Every entry in this file is a machine-learned estimate of what the listed functional would return, not a calculated or measured result. Some random noise has been added.

The ML-predicted r²SCAN+rVV10 result for the relaxed work of separation of Ni(001) on TiN(001) with O at 0.15 monolayer coverage between them (remark: this method has passed no lab check, and failed one on pairs that react) is 2.3 J/m2.
Method: ML-predicted HSE06; property: Eb (isolated defects minus complex) for neutral pair from neutral constituents; structure: Li on Si's site next to Ru on Si's site in zinc-blende SiGe (F-43m, an ordered alloy); value: 0.69 eV.
For substitutional Be at the boundary between SiGe(100) and a film of NiSb (NiAs type) (remark: an idealized interface), the ML-predicted r2SCAN bulk-to-interface transfer energy (dopant energy at the best interface site minus that in the semiconductor) is -0.86 eV.
The relaxed interfacial work of separation that ML-predicted r²SCAN+rVV10 assigns to the NiAl(110)/Ti₂N(110) interface after the addition of Cl at an areal density of 1.6 nm^-2 (remark: this method has passed no lab check, and failed one on pairs that react) is about 1.7 J/m2.
For the binding energy of the complex (positive if bound) for neutral pair from neutral constituents of the Nb-C pair (Nb_{Al}–C_{i}) in alpha-Al2O3 (R-3c, #167), ML-predicted HSE06 yields 5.56 eV.
We report the ML-predicted HSE06 binding energy for substitutional Au on the Mo site in the first coordination shell of Br substituting for Se in 1L-MoSe₂ (remark: all defects neutral) as about 2.00 eV.
We consider a defect pair of a S substitutional on O and a Ni substitutional on Ti in antiferrodistortive SrTiO3, for which the ML-predicted HSE06 binding energy (positive if they attract) (between neutral defects) is 1.4 eV.
Modelling the calcium-cadmium pair (CaSi–CdSi) in silicon with ML-predicted HSE06, one finds that the binding energy Eb (neutral defects, positive means attraction) is 1.66 eV.
The E_bind (neutral defects, positive means attraction) that ML-predicted HSE06 assigns to interstitial Ni next to interstitial Zr in monoclinic ZrO2 (P21/c) is -0.5 eV.
In ML-predicted r2SCAN, the minimum segregation energy (interface minus semiconductor interior, at the most favourable site) associated with a substitutional Zn atom at the Bi/Ge(111) interface (remark: an idealized interface) is -0.59 eV.
With ML-predicted r2SCAN, the interface segregation energy (referenced to the dopant inside the semiconductor, negative if the best interface site attracts it) for Al on a host lattice site at the plane of contact between Cr₃Si and Si(110) (remark: an idealized interface) is about -1.6 eV.
For the Se_C–Y_Si pair in 4H-silicon carbide, ML-predicted HSE06 gives the Eb for neutral pair from neutral constituents (energy cost of separating the pair) as about 2.31 eV.
Result for interstitial Ru at the buried interface of Nb (bcc)-covered Ge(111) (remark: an idealized interface), ML-predicted r2SCAN level, segregation energy per atom (most stable interface position minus a position inside the semiconductor): -3.45 eV.
Within ML-predicted HSE06, the association energy (neutral defects, isolated defects minus complex) for the complex formed by an interstitial Ni atom and an interstitial Ti atom in diamond-cubic Ge (Fd-3m, No. 227) comes to 1.1 eV.
ML-predicted HSE06 pairing energy (positive means attraction) for neutral defects for a gold-on-silicon substitution adjacent to a copper-on-germanium substitution in zinc-blende SiGe (No. 216, long-range-ordered alloy): 0.4 eV.
In the case of a dopant-vacancy complex of composition Te4V in diamond cubic Si (Fd-3m) with the H interstitial attached, the trapping energy (energy released when the neutral cluster binds one more neutral interstitial) from ML-predicted HSE06 is 0.60 eV.
For an interface holding 7.0e14 B atoms per square centimetre between TiN(001) and HfC(001) (remark: not checked against measurements), we find the ML-predicted r2SCAN relaxed separation energy per unit area to be 1.6 J/m2.
